Machine-learning estimates, not calculations

Calculations on LaPt2(110) [Fd-3m]/HfMo2(100) [Fd-3m] with ML-r2SCAN+rVV10 yield a W_sep of 4 J/m². Calculations on Al(111) [Fm-3m]/YCuS2(100) [Pnma] with ML-r2SCAN+rVV10 (remark: this method failed a lab check: work of separation) yield a W_sep of 0.58 J/m². With ML-r2SCAN+rVV10, we obtain for Mo5Si3(100) [I4/mcm]/AgTaF6(001) [P42/mcm] (remark: this method failed a lab check: work of separation) a W_sep of 1.63 J/m². With ML-r2SCAN+rVV10, we obtain for P63/mmc Ru(0001) on Pm-3m Fe4N(111) a W_sep of 5.57 J/m². With ML-r2SCAN+rVV10, we obtain for IrO2(100) with a Ni(001) overlayer (remark: this method has passed no lab check, and failed one on pairs that react) a W_sep of 3.46 J/m². Calculations on Pnma LaCrO3(001) on Pnma Sb2S3(100) with ML-r2SCAN+rVV10 yield a W_sep of 0.57 J/m². Calculations on Au(100) [Fm-3m]/Ba4Sb2O(001) [I4/mmm] with ML-r2SCAN+rVV10 (remark: this method failed a lab check: work of separation) yield a W_sep of 1.22 J/m². Calculations on Ag(111) [Fm-3m]/Sr2ZnN2(110) [I4/mmm] with ML-r2SCAN+rVV10 (remark: this method failed a lab check: work of separation) yield a W_sep of 1.05 J/m². With ML-r2SCAN+rVV10, we obtain for Pm-3m PrMg(110) on R-3m RbSmO2(10-14) (remark: this method failed a lab check: work of separation) a W_sep of 0.9 J/m². With ML-r2SCAN+rVV10, we obtain for Cu6Sn5(110) [C2/c]/YSi2(10-11) [P6/mmm] a W_sep of 1.65 J/m². Calculations on Ru(0001) [P63/mmc]/YPd3(111) [Pm-3m] with ML-r2SCAN+rVV10 yield a W_sep of 3.71 J/m². With ML-r2SCAN+rVV10, we obtain for TiTc(100) [Pm-3m]/NaCl(100) [Fm-3m] (remark: this method failed a lab check: work of separation) a W_sep of 0.46 J/m².